Predictions of a model fitted to DFT for materials that may not exist.

We ran ML-r²SCAN on the (100) surface of Y2SbSi2 in P4/mbm and found that its WF is 3.93 eV. We ran ML-r²SCAN+rVV10 on the interface between Al3Sc(111) and rutile-structured GeO2(100) (remark: this method failed a lab check) and found that its ideal work of separation is 2.27 J/m^2.